Typical ML-estimated linear thermal expansion coefficient of As0.08CeCo2P1.92: 10.4 10⁻⁶/K
Key facts about KI0.96Cl0.04
• ML-estimated linear thermal expansion coefficient: 39.1 10⁻⁶/K
SmAsSe — ML-estimated linear thermal expansivity: 17.2 10⁻⁶/K
At 300 K, Ba1.9Cd0.1FeSbO6 has an ML-estimated linear thermal expansion coefficient of 9.8 10⁻⁶ K⁻¹.